Surrogate-model predictions

ML-estimated r²SCAN+rVV10 predicts that P63/mmc BaNiO3(11-20) with a Fm-3m SrTe(100) overlayer has a separation work of 0.9 J/m2.
ML-estimated r²SCAN+rVV10 predicts that F-43m InP(111)B with an I4/mcm CuAl2(110) overlayer (remark: this method failed a lab check: work of separation) has a separation work of 1.6 J/m2.
ML-estimated r²SCAN+rVV10 gives the Fe(110)–Al-terminated 211 MAX-structured Ti2AlN(0001) interface (remark: this method has passed no lab check, and failed one on pairs that react) an ideal work of separation (W_sep) of 3.9 J/m2.
ML-estimated r²SCAN+rVV10 predicts that C2/c BiVO4(010) on I-42d SiO2(001) has a separation work of 2.4 J/m2.
ML-estimated r²SCAN+rVV10 gives Pnma Sr3GeO(100) with a F-43m ZnSe(110) overlayer a separation work of 1.4 J/m2.
ML-estimated r²SCAN+rVV10 gives Pm-3m LuMg(111) on Pnma SrCO3(001) (remark: this method failed a lab check: work of separation) a separation work of 1.3 J/m2.
ML-estimated r²SCAN+rVV10 gives Pnma TiSi(210) with a Fd-3m ScNi2(100) overlayer a separation work of 3.4 J/m2.
ML-estimated r²SCAN+rVV10 predicts that I4/mcm TiSb2(110) with an I4/mcm Co2B(211) overlayer has a separation work of 2.8 J/m2.